| compound | method | remark | result |
|---|---|---|---|
| amorphous Si54Ta40Al6 oxynitride with 40% N | ML-r2SCAN | a learned potential made the glass | predicted gap with tail states 2.41 eV |
| amorphous As<sub>0.57</sub>S<sub>0.27</sub>Sb<sub>0.09</sub>Se<sub>0.07</sub> | ML-r2SCAN+D3 | a learned potential made the glass | predicted electronic gap not counting tail states 1.51 eV |
| amorphous Al69Si31 oxynitride with 39% N | ML-HSE06 | a learned potential made the glass | predicted gap with tail states 4.12 eV |
| non-crystalline La0.54Si0.32Al0.14O0.92N0.49 | ML-HSE06 | a learned potential made the glass | predicted gap with tail states 3.86 eV |
| amorphous silicon magnesium oxynitride (Si<sub>0.84</sub>Mg<sub>0.16</sub>O<sub>1.384</sub>N<sub>0.304</sub>) | ML-HSE06 | a learned potential made the glass | predicted gap with tail states 4.79 eV |
| amorphous Sc51S36La13 oxide | ML-r2SCAN | a learned potential made the glass | predicted gap with tail states 4.08 eV |
| amorphous silicon aluminum lanthanum oxynitride (Si<sub>0.64</sub>Al<sub>0.26</sub>La<sub>0.1</sub>O<sub>1.324</sub>N<sub>0.331</sub>) | ML-r2SCAN | a learned potential made the glass | predicted gap with tail states 3.50 eV |
| amorphous Ga<sub>0.76</sub>La<sub>0.14</sub>Si<sub>0.1</sub>O<sub>x</sub> | ML-HSE06 | a learned potential made the glass | predicted gap with tail states 4.58 eV |